Surrogate-model predictions

compound & method & remark & W$_{sep}$ [J/m²] \\
\hline
Y(0001) on zircon-type YVO$_4$(100) & ML-r2SCAN+rVV10 & this method failed a lab check: a work of adhesion's change between two substrates & 2.29 \\
Ra(110)/V$_8$N(100) & ML-r2SCAN+rVV10 & - & 1.67 \\
P4mm PbTiO3(210) on I-42d AgAlTe2(110) & ML-r2SCAN+rVV10 & - & 1.03 \\
Ni$_3$Ge(111)/TiW(111) [bcc (111)] & ML-r2SCAN+rVV10 & - & 4.36 \\
FePt(001)/Ti$_3$AlN(110) & ML-r2SCAN+rVV10 & - & 5.04 \\
Ag$_2$BaSnS$_4$(001)/MgTe$_2$(110) & ML-r2SCAN+rVV10 & - & 0.52 \\
YRh$_2$(110)/NaBr(110) & ML-r2SCAN+rVV10 & this method failed a lab check: work of separation & 0.75 \\
DyH$_2$(111)/Mg(10$\bar{1}$1) & ML-r2SCAN+rVV10 & - & 1.11 \\
Y$_2$BiO$_2$(103)/BeTe(110) & ML-r2SCAN+rVV10 & this method failed a lab check: work of separation & 0.7 \\
ScSi(010)/K$_2$SiF$_6$(110) & ML-r2SCAN+rVV10 & this method failed a lab check: work of separation & 0.44 \\
Na$_2$Se(111)/LaP(100) & ML-r2SCAN+rVV10 & - & 0.54 \\
ZnF$_2$(100)/Tm$_2$O$_2$S(0001) & ML-r2SCAN+rVV10 & - & 1.19 \\